Compound	Symmetry	Case	Method	Remark	Result
I-42d CuAlS2(110) on Fm-3m MgO(100), fit 2	-	-	ML-r2SCAN+rVV10	this method failed a lab check	work of interfacial separation 0.53 J m-2
Sr2RuO4	Pbca	(001) surface, from the bulk band edges	ML-HSE06	-	ionization energy 3.29 eV
GeCu12	I4/mmm, tetragonal	neutral Ge vacancy (V(Ge)), in the germanium-rich limit	ML-r²SCAN	-	E_f 1.13 eV
a-SiO2–TeO2 (66 mol% SiO2, 34 mol% TeO2)	-	-	ML-r2SCAN+rVV10	a learned potential made the glass	density 3.52 g cm⁻³
BeSiO3	C2/c, monoclinic	-	ML-r²SCAN	without LO-TO splitting	top zone-centre optical mode 1167 1/cm
Zn2SrTe2O7	P21/m, monoclinic	-	ML-r²SCAN	-	ε∞ 3.58
Cd2GeO4	I4/mmm	carriers: electrons	ML-HSE06 with spin-orbit coupling where it matters, over all directions	-	effective mass of electrons 0.213 m₀
Ta11Ga5O32 (001)	Cmmm, orthorhombic	-	ML-r²SCAN	-	surface energy σ 1.00 J m-2
a-(Na2O)0.303(In2O3)0.21(La2O3)0.168(ZnO)0.319	-	-	ML-r2SCAN+rVV10	a learned potential made the glass	E-modulus 66 GPa
In0.4375Al0.5625As/In0.3125Al0.6875Sb on InAs(001)	-	-	ML-HSE06 with spin–orbit coupling	this method failed a lab check	valence band lineup (In0.4375Al0.5625As measured from In0.3125Al0.6875Sb) -0.60 eV
NbS2/monolayer PtTe2	-	-	ML-r2SCAN+rVV10 with HSE06 band edges	this method failed a lab check	ΦBn 1.03 eV
Pt3Sn (111)/monolayer arsenene	-	-	ML-r2SCAN+rVV10	-	unrelaxed W_sep 1.51 J m-2
NbMn2Ba3O9	C2/m, monoclinic	-	ML-r2SCAN+U and HSE06	-	ε∞ 6.61
InxAl1−xP (x = 0.0625)/In0.75Al0.1875Ga0.0625P heterostructure on a (001) InP substrate	-	-	ML-HSE06 with spin–orbit coupling	this method failed a lab check	valence band lineup (In0.0625Al0.9375P measured from In0.75Al0.1875Ga0.0625P) -0.08 eV
BiCo5Zn6 (001)	Immm, orthorhombic	-	ML-RPBE	-	RPBE adsorption energy of CH3 1.16 eV
Bi4P6S18	P21/c, monoclinic	-	ML-HSE06	-	predicted bandgap energy 2.66 eV